Properties predicted by machine learning for real and hypothetical materials (not simulated directly)

With ML-r2SCAN, we obtain for TaIr3 in contact with 6H-SiC (0001) an interfacial energy σ of 1.46 J/m².
Calculations on YCu5 in contact with InAlAs2 (001) with ML-r2SCAN yield an interfacial energy σ of 0.11 J/m².
With ML-r2SCAN, we obtain for Pd in contact with GaP (110) an interfacial energy σ of -1.73 J/m².
With ML-r2SCAN, we obtain for VIr in contact with InGaAs2 (110) an interfacial energy σ of 1.14 J/m².
Calculations on Pt2Ga3 in contact with InP (110) with ML-r2SCAN yield an interfacial energy σ of 0.73 J/m².
With ML-r2SCAN, we obtain for ScAs in contact with Si (110), with segregated S an interfacial energy σ of 0.73 J/m².
With ML-r2SCAN, we obtain for VPt3 in contact with BP (001) an interfacial energy σ of 1.03 J/m².
With ML-r2SCAN, we obtain for PtSb in contact with c-BN (001) an interfacial energy σ of 4.83 J/m².
Calculations on ZrSi on BAs(001) with ML-r2SCAN yield an interfacial energy σ of 0.88 J/m².
With ML-r2SCAN, we obtain for Cr3Ge in contact with GaN (000-1) an interfacial energy σ of 2.35 J/m².
Calculations on MoNi4 on GaN(0001) with ML-r2SCAN yield an interfacial energy σ of 2.07 J/m².
With ML-r2SCAN, we obtain for TiRe on β-Ga2O3(001) an interfacial energy σ of -0.92 J/m².
With ML-r2SCAN, we obtain for PdGa5 on GaAs(110) an interfacial energy σ of 0.61 J/m².
With ML-r2SCAN, we obtain for Ag3In in contact with AlGaAs2 (110) an interfacial energy σ of 0.75 J/m².
With ML-r2SCAN, we obtain for Nb3Sb on CdS(0001) an interfacial energy σ of 0.24 J/m².
With ML-r2SCAN, we obtain for ScNiSi in contact with AlGaN2 (000-1) an interfacial energy σ of 0.37 J/m².
Calculations on Pd3B in contact with c-BN (110) with ML-r2SCAN yield an interfacial energy σ of 3.82 J/m².
With ML-r2SCAN, we obtain for Lu in contact with InAs (110) an interfacial energy σ of -3.23 J/m².
With ML-r2SCAN, we obtain for TiCo2 on 6H-SiC(000-1) an interfacial energy σ of 1.62 J/m².
With ML-r2SCAN, we obtain for Zr3Au in contact with 3C-SiC (110) an interfacial energy σ of 1.35 J/m².
Calculations on ReSi in contact with 4H-SiC (000-1) with ML-r2SCAN yield an interfacial energy σ of 1.94 J/m².
Calculations on Ti5Si3 on GaSb(110) with ML-r2SCAN yield an interfacial energy σ of 1.00 J/m².
With ML-r2SCAN, we obtain for LaCu2 in contact with GaN (10-10) an interfacial energy σ of 0.14 J/m².
With ML-r2SCAN, we obtain for Cr3Si in contact with AlAs (001) an interfacial energy σ of 2.22 J/m².
Calculations on Pb in contact with ZnO (0001) with ML-r2SCAN yield an interfacial energy σ of 0.84 J/m².
With ML-r2SCAN, we obtain for TaC on AlSb(001) an interfacial energy σ of 1.60 J/m².
With ML-r2SCAN, we obtain for YIr2 in contact with Ge (111) an interfacial energy σ of 0.28 J/m².
Calculations on ZrPt3 on Cd2SeTe(001) with ML-r2SCAN yield an interfacial energy σ of 1.07 J/m².
With ML-r2SCAN, we obtain for Mo3Si in contact with BeTe (001) an interfacial energy σ of 1.81 J/m².
Calculations on TiNi in contact with AlGaN2 (000-1) with ML-r2SCAN yield an interfacial energy σ of -0.76 J/m².
With ML-r2SCAN, we obtain for TaCr2 in contact with GaSb (100) an interfacial energy σ of 1.10 J/m².
With ML-r2SCAN, we obtain for HfGe2 in contact with AlGaN2 (10-10) an interfacial energy σ of 0.55 J/m².